Output of a DFT surrogate (not calculations)

When Ba5Bi2Te2S6 in P-3m1 is calculated with ML-r2SCAN+rVV10, the hole effective mass is 1.1 m₀. We ran ML-r2SCAN+rVV10 on GaGeSbS in P3m1 and found that its rigidity modulus is 20 GPa. We ran ML-r2SCAN+rVV10 with HSE06 band edges on trigonal Ho$_{2}$O$_{2}$Se (0001) grown on sodalite-type Ca$_{4}$Al$_{6}$O$_{13}$ (100) (remark: 4f levels left out) and found that its valence band offset (film relative to the substrate) is 2.8 eV. We ran ML-r2SCAN+rVV10 on AgZn2BSe4 in I-42m (remark: without LO-TO splitting) and found that its maximum zone-center phonon frequency (no LO-TO splitting) is 544 cm^-1. When Ag in dilute solid solution in La in P6$_{3}$/mmc is calculated with ML-DFT (r2SCAN), the dissolution energy from the elemental solute is 0.0 eV. We ran ML-r2SCAN+rVV10 on FeInAsS in R3m (remark: without LO-TO splitting) and found that its maximum zone-center phonon frequency (no LO-TO splitting) is 307 cm^-1. We ran ML-DFT (r2SCAN) on a neutral O vacancy in YFeO3 in Pnma (O-rich) and found that its formation energy E$_{f}$ is 4.9 eV. When TiNb$_{7}$O$_{12}$ in Pm is calculated with ML-r2SCAN, quasi-harmonic to first order, the direction-averaged linear expansion coefficient α$_{L}$(300 K) computed with the r2SCAN functional is 5 ppm/°C.